Approximate values from a learned model for materials that may not exist

formula & space group & system & method & remark & result \\
\hline
a-Ca-Zn-O-N (cation ratio Ca:Zn = 53:47, N/(N+O) = 0.18) & - & - & ML-r2SCAN+rVV10 & a learned potential made the glass & density 4.00 g cm⁻³ \\
orthorhombic ScAgSn₂ & Cmcm & neutral scandium vacancy defect (VSc), Sc-rich conditions & ML-r²SCAN & - & formation energy 1.62 eV \\
interface of BiInO₃ with Ag₀.₅K₀.₅NbO₃, (001) orientation, at the in-plane lattice constant of CaZr₀.₇₅Ti₀.₂₅O₃ & - & - & an ML model of a dielectric-dependent hybrid+SOC & this method failed a lab check & conduction-band edge of the second layer above that of the first layer -1.26 eV \\
Fm-3m TiN(100) on F-43m ZrCoBi(110) & - & - & ML-r2SCAN+rVV10 with HSE06 band edges & this method failed a lab check & electron injection barrier 0.62 eV \\
NaTlS3 & Cmc21 & - & ML-r2SCAN+rVV10 & - & estimated band gap 1.04 eV \\
tetragonal Cr₅B₃ (001) surface & I4/mcm & - & ML-r²SCAN & - & vacuum work function 4.79 eV \\
amorphous Fe87B9Al4 & - & - & ML-r²SCAN & a learned potential made the glass; the modulus is about 15% above a fully relaxed glass's & tensile modulus 151 GPa \\
RhBr₃ bilayer & - & - & ML-r2SCAN+rVV10 & this method failed a lab check & ideal work of separation 0.227 J/m2 \\
trigonal La₃ZnSi₂ & P3m1 & - & ML-r2SCAN+rVV10 & - & shear modulus G 29.4 GPa \\
orthorhombic GeTcO₄ & Cmmm & T/K = 300 & ML-r²SCAN & - & lattice thermal conductivity without isotope scattering 43 W/(m K) \\
a-NbO₁.₅₂N₀.₆₅ on GaN & - & - & ML-r2SCAN with hybrid band edges & a learned potential made the glass; this method failed a lab check & conduction-edge offset (barrier for electrons) 0.18 eV \\
tetragonal Cd₂ZnO₃ & I-4m2 & - & ML-r2SCAN+U & - & shear modulus G 21.0 GPa \\
Hg2Cd3TeS4 & Imm2 & - & ML-QSGW & - & estimated band gap 1.10 eV \\
Bi2Te3 & C2/m & F on Te's site & ML-HSE & further charges may be stable & (0/1+) level relative to the valence band maximum 0.55 eV \\
cubic LaPd₂ (100) surface & Fd-3m & - & ML-r²SCAN & - & vacuum work function 3.02 eV \\
LaVO₄(001)/Cu₂CdSnTe₄(101) heterojunction & - & - & ML-r2SCAN+rVV10 with HSE06 band edges & - & valence-band edge of the film above that of the substrate -3.77 eV \\